Properties predicted by machine learning for possibly hypothetical materials (not calculations).

| compound | space group | system | theory | result |
|---|---|---|---|---|
| Au2 Lu1 S4 Sc1 | Pmc2_1 | - | ML-DFT (r2SCAN) | lattice contribution to the thermal conductivity at 300 K (directional average, single isotope per element, r2SCAN + BTE) 1.43 W/m-K |
| Ag2 F8 Fr1 | P2_1/c | T = 300 K | ML-DFT (r2SCAN) | isotopically pure lattice thermal conductivity 0.67 W/m-K |
| S2 Ti1 | R3m | - | ML-r2SCAN+rVV10 | lattice contribution to the thermal conductivity at 300 K (directional average, single isotope per element, r2SCAN + BTE) 14.2 W/m-K |
| K2 P2 Rb2 Zn1 | P2_1/c | - | ML-r2SCAN+rVV10 | lattice contribution to the thermal conductivity at 300 K (directional average, single isotope per element, r2SCAN + BTE) 0.81 W/m-K |
| Cd1 Hf2 Mg1 O6 | R3c | temperature: 300 | ML-DFT (r2SCAN) | lattice contribution to the thermal conductivity at 300 K (directional average, single isotope per element, r2SCAN + BTE) 6.5 W/m-K |
| Bi1 Gd1 I2 O2 | P4mm | T = 300 K | ML-r2SCAN+rVV10 | isotopically pure lattice thermal conductivity 3.5 W/m-K |
| SrMn2O3 | Immm | at 300 K | ML-r2SCAN+U | isotopically pure lattice thermal conductivity 4.6 W/m-K |
| Au1 Fr3 Ga9 K1 | P1 | T = 300 K | ML-DFT (r2SCAN) | isotopically pure lattice thermal conductivity 0.45 W/m-K |